Approximate values from a learned model for materials that may not exist (not simulated directly):

ML-r²SCAN run on SF7B (R3) finished: electron effective mass = 6.4 m_e
ML-r²SCAN run on Li2C3O3N3H (Cmcm) finished: electron effective mass = 3.2 m_e